* ordered MgZr<sub>0.5</sub>Ti<sub>0.5</sub> (P4mm): ML-DFT (r2SCAN) imaginary part of the interband dielectric function at 2 eV 29
* double perovskite Ca<sub>2</sub>GaTaO<sub>6</sub>: ML-DFT (r2SCAN) mean sound velocity v<sub>m</sub> 4.5 km s⁻¹
* MnLaGe<sub>2</sub> (Pnma): ML-DFT (r2SCAN) ρλ along the worst axis 54 ×10⁻¹⁶ Ω m²
* Rb3Sr4V2I3O18 (Amm2): ML-DFT (r2SCAN) energy separation between the two highest valence bands 0.07 eV